ML-r2SCAN+rVV10 with HSE06 band edges predicts that P4/nmm PrOCl(001) on C2/m Y2Si2O7(110) (remark: 4f levels left out) has a conduction offset (film less substrate) of -0.83 eV. ML-r2SCAN+rVV10 with HSE06 band edges gives C2/c Bi2Ti4O11(100) on P4/nmm LaSF(001), fit 2 a conduction offset (film less substrate) of 0.60 eV.